Estimated by a model fitted to DFT

HfZrO₄ (hafnium zirconium oxide) (space group Pc, no. 7), complex of a Sb dopant on a Hf site and a Sc dopant on a Hf site, ordered arrangement of the alloy atoms; ML-estimated hybrid DFT (HSE06); Eb for neutral pair from neutral constituents (> 0 is attractive): 3.73 eV
diamond cubic Si (space group Fd-3m), Ge on Si's site next to interstitial Ni; surrogate hybrid DFT (HSE06); Eb for neutral pair from neutral constituents (> 0 is attractive): -0.07 eV
monoclinic ZrO₂, complex of a B dopant on a Zr site and a Te dopant on an O site; ML-predicted hybrid DFT (HSE06); Eb for neutral pair from neutral constituents (> 0 is attractive): 3.3 eV
α-quartz GeO₂ (space group P3₁21, no. 152), complex of a Be dopant on a Ge site and a N interstitial defect; ML-hybrid DFT (HSE06); Eb for (Be_Ge-Nᵢ)•• from Be_Ge× + Nᵢ•• (> 0 is attractive): 2.51 eV
zinc-blende InP (space group F-43m), Se on P's site next to interstitial Li; estimated hybrid DFT (HSE06); Eb for (Se_P-Liᵢ)•• from Se_P• + Liᵢ• (> 0 is attractive): -0.4 eV
alpha-quartz SiO₂ (space group P3₂21, no. 154), complex of a Hf dopant on a Si site and a K dopant on a Si site; ML-estimated hybrid DFT (HSE06); Eb for (Hf_Si-K_Si)′′ from Hf_Si× + K_Si′′ (> 0 is attractive): 0.6 eV
zinc-blende ZnS (space group F-43m), Na on Zn's site next to Sc on Zn's site; ML-predicted hybrid DFT (HSE06); Eb for neutral pair from neutral constituents (> 0 is attractive): 3.66 eV
beta-Ga2O3 (space group C2/m), Cd on Ga's site next to Mo on Ga's site; surrogate hybrid DFT (HSE06); Eb for (Cd_Ga-Mo_Ga)• from Cd_Ga′ + Mo_Ga•• (> 0 is attractive): 0.91 eV
ZB GaAs, complex of a Ba dopant on a Ga site and a Se dopant on an As site; surrogate hybrid DFT (HSE06); Eb for neutral pair from neutral constituents (> 0 is attractive): 1.74 eV
wurtzite ZnO (space group P6₃mc, no. 186), complex of a Ca dopant on a Zn site and a Li interstitial defect; ML-hybrid DFT (HSE06); Eb for neutral pair from neutral constituents (> 0 is attractive): 0.06 eV
wurtzite AlN (space group P63mc), C on N's site next to W on Al's site; ML-hybrid DFT (HSE06); Eb for (C_N-W_Al)′ from C_N′ + W_Al× (> 0 is attractive): 0.58 eV
tetragonal SrTiO3 (space group I4/mcm), Al on Ti's site next to Cl on O's site; ML-estimated hybrid DFT (HSE06); Eb for Fermi energy at the conduction band edge (> 0 is attractive): 0.27 eV
monoclinic HfO₂ (space group P2₁/c, no. 14), complex of a Mn dopant on a Hf site and a Sn dopant on a Hf site; ML-estimated hybrid DFT (HSE06); Eb for (Mn_Hf-Sn_Hf)′′′′′ from Mn_Hf′′′ + Sn_Hf′′ (> 0 is attractive): -1 eV
2H-WS₂ (space group P6₃/mmc, no. 194), complex of a Nb dopant on a W site and a Re dopant on a W site; surrogate hybrid DFT (HSE06); Eb for Fermi energy at the conduction band edge (> 0 is attractive): -0.06 eV
hexagonal La₂O₃, complex of a Sc dopant on a La site and a Ta dopant on a La site; surrogate hybrid DFT (HSE06); Eb for neutral pair from neutral constituents (> 0 is attractive): 0.24 eV
InGaZnO₄ (indium gallium zinc oxide) (space group P2/m, no. 10), complex of a Na dopant on a Zn site and a W dopant on an In site, ordered arrangement of the alloy atoms; ML-predicted hybrid DFT (HSE06); Eb for (Na_Zn-W_In)• from Na_Zn′ + W_In•• (> 0 is attractive): 0.75 eV